BaSc₂Pd₉ [#166] was studied in ML-r²SCAN, where its plasmonic quality −ε1/ε2 at 633 nm equals 0.21.